Machine-learning estimates, not calculations

ML-predicted r2SCAN+rVV10 predicts that cubic HoTe(100) grown on MAX-phase V2GaC(10-10) has a work of separation of 1.26 J/m².
ML-predicted r2SCAN+rVV10 gives Pmmn TaNi3(100) on Im-3m Fe(110) a work of separation of 5.09 J/m².
ML-predicted r2SCAN+rVV10 predicts that rhombohedral Bi3Se4(0001) grown on trigonal Sm2O2S(0001) (remark: this method failed a lab check: work of separation) has a work of separation of 0.43 J/m².
ML-predicted r2SCAN+rVV10 gives tetragonal Zr3Te(110) grown on trigonal MgAl2C2(0001) (remark: this method failed a lab check: work of separation) a work of separation of 3.18 J/m².
ML-predicted r2SCAN+rVV10 gives trigonal CaCd2P2(0001) grown on rhombohedral GeSb2Te4(0001) a work of separation of 0.55 J/m².
ML-predicted r2SCAN+rVV10 predicts that hexagonal ZnO(11-20) grown on pyrochlore La2Sn2O7(100) has a work of separation of 1.4 J/m².
ML-predicted r2SCAN+rVV10 predicts that tetragonal Ti5Te4(100) grown on γ-Sr2GeSe4(100) (remark: this method failed a lab check: work of separation) has a work of separation of 0.55 J/m².
ML-predicted r2SCAN+rVV10 gives tetragonal MnPd(110) grown on monoclinic HfSe3(001) (remark: this method failed a lab check: work of separation) a work of separation of 1.35 J/m².
ML-predicted r2SCAN+rVV10 predicts that face-centered cubic Rh(111) grown on rhombohedral RbTbS2(10-11) (remark: this method failed a lab check: work of separation) has a work of separation of 1.22 J/m².
ML-predicted r2SCAN+rVV10 predicts that hexagonal VB2(10-11) grown on full-Heusler Co2FeAl(100) has a work of separation of 4.24 J/m².
ML-predicted r2SCAN+rVV10 gives cubic Laves phase YRh2(110) grown on face-centered cubic Al(111) a work of separation of 3.82 J/m².
ML-predicted r2SCAN+rVV10 gives rhombohedral Zr3O(0001) grown on body-centered cubic Li(100) a work of separation of 1.73 J/m².
ML-predicted r2SCAN+rVV10 predicts that trigonal Li2CeP2(0001) grown on monoclinic As2Te3(001) has a work of separation of 0.45 J/m².
ML-predicted r2SCAN+rVV10 gives ScN(001) (rock salt type) covered by Ni(001) (remark: this method failed its lab check) a work of separation of 2.25 J/m².
ML-predicted r2SCAN+rVV10 gives rhombohedral Ba2NF(10-14) grown on monoclinic CaGa4O7(110) a work of separation of 1.65 J/m².
ML-predicted r2SCAN+rVV10 predicts that 3C-Ag(100) grown on cubic LuNiSb(100) (remark: this method failed a lab check: work of separation) has a work of separation of 1.81 J/m².
ML-predicted r2SCAN+rVV10 predicts that tetragonal V3B2(100) grown on CuAu-type NbIr(101) has a work of separation of 4.87 J/m².
ML-predicted r2SCAN+rVV10 predicts that R-3m NaHoS2(10-14) on P-3m1 Sm2O2Se(01-11) has a work of separation of 0.92 J/m².
ML-predicted r2SCAN+rVV10 gives Pnma PtGe(001) on C2/m Ni3Sn4(100) a work of separation of 2.5 J/m².
ML-predicted r2SCAN+rVV10 predicts that hexagonal YGa2(0001) grown on orthorhombic Fe3Al2Si4(001) has a work of separation of 2.92 J/m².
ML-predicted r2SCAN+rVV10 predicts that tetragonal Hf3Ge2(110) grown on t-ZrO2(100) (remark: this method failed a lab check: work of separation) has a work of separation of 2.46 J/m².
ML-predicted r2SCAN+rVV10 gives tetragonal TaTe4(100) grown on δ-TaNi3(010) a work of separation of 2.34 J/m².
ML-predicted r2SCAN+rVV10 predicts that P63/mcm Nb5N6(10-12) on Pm-3m LuPd(100) has a work of separation of 3.44 J/m².
ML-predicted r2SCAN+rVV10 predicts that hexagonal Ta2GaC(0001) grown on grossite CaAl4O7(100) (remark: this method failed a lab check: work of separation) has a work of separation of 2.05 J/m².